According to ML-r²SCAN, Ga2HfO5 in Pbam has an electronic permittivity by r2SCAN of 4.07. At the ML-HSE level, ScSnTaO6 in P4_2nm shows an electronic permittivity of 4.24. At the ML-r²SCAN+U and HSE06 level, NiS3O9 in Cc shows an electronic permittivity of 2.57. According to ML-r²SCAN, Ba2B2S3O14 in P2 has an electronic permittivity of 2.57. At the ML-r²SCAN level, MnCd4FeS6 in Cm shows an electronic permittivity of 6.20. According to ML-r²SCAN and HSE06, Sr2IrO5 in Pnma has an electronic permittivity of 5.21. According to ML-r²SCAN, Mn8HgZn3Se12 in P1 has an electronic permittivity by r2SCAN of 6.51. According to ML-r²SCAN, Cs5Ge2SnO6 in C2/m has an electronic permittivity by r2SCAN of 3.45. According to ML-r²SCAN and r²SCAN+rVV10, BaCa3Se4 in P6_3/mmc has an electronic permittivity of 5.04. At the ML-r²SCAN level, KRbAsPO6 in Pnna shows an electronic permittivity by r2SCAN of 2.36. According to ML-r²SCANh, Ba5TaSbH2O11 in P2_1/m has an electronic permittivity of 3.53. At the ML-r²SCAN level, Na3ScRh2O6 in C2/m shows an electronic permittivity of 4.92. At the ML-r²SCAN level, AlGaS3 in P6_1 shows an electronic permittivity by r2SCAN of 4.99. At the ML-r²SCAN level, wolframite-type NaScW2O8 shows an electronic permittivity of 4.13. At the ML-HSE level, CeAsO4 in P21/c shows an electronic permittivity of 3.49. According to ML-HSE, Ta2PO7F in Cmmm has an electronic permittivity of 3.82. At the ML-HSE level, Ba2MgAsP in Pmmn shows an electronic permittivity of 7.62. According to ML-r²SCAN and r²SCAN+rVV10, Rb4Na3CuBr8 in P-1 has an electronic permittivity of 2.70. At the ML-r²SCAN level, Sr7Pt(AlO3)6 in R-3 shows an electronic permittivity of 3.30. According to ML-r²SCAN, In2AlCrS6 in C2/c has an electronic permittivity of 7.53. At the ML-HSEsol level, Al4SnTe4 in I-4 shows an electronic permittivity of 8.4. According to ML-r²SCAN, Er2Sn2O7 in Fd-3m has an electronic permittivity by r2SCAN of 4.02. According to ML-r²SCAN, Rb2SnS2 in Cmc2_1 has an electronic permittivity by r2SCAN of 4.43. According to ML-HSE, Cs6HgTe4 in R-3m has an electronic permittivity of 3.90. According to ML-HSE, Lu9Ga3Rh4O28 in P2_1 has an electronic permittivity of 6.71. According to ML-r²SCAN, AlVO4 in I-4 has an electronic permittivity of 2.51. At the ML-r²SCAN and r²SCAN+rVV10 level, ScInGeBr6 in P312 shows an electronic permittivity of 4.53. At the ML-r²SCAN level, SrSn3S4 in R-3m shows an electronic permittivity of 12.5. According to ML-r²SCAN, Li8InGa7Te16 in P2 has an electronic permittivity by r2SCAN of 6.57. At the ML-r²SCAN level, NaLiS in P4/nmm shows an electronic permittivity by r2SCAN of 3.55. According to ML-r²SCAN, CdIn2O4 in Fd-3m has an electronic permittivity by r2SCAN of 4.27. At the ML-r²SCAN+U and HSE06 level, YCrO3 in I-42d shows an electronic permittivity of 4.62.